# ML estimates for materials that may not exist (not calculations)

ML-r²SCAN with HSE06's shift gives glassy Ge–As–Se–S (34 at.% Ge, 30 at.% As, 22 at.% Se and 14 at.% S) (remark: a learned potential made the glass; this method failed a lab check) a predicted Tauc bandgap Eg of 0.94 eV.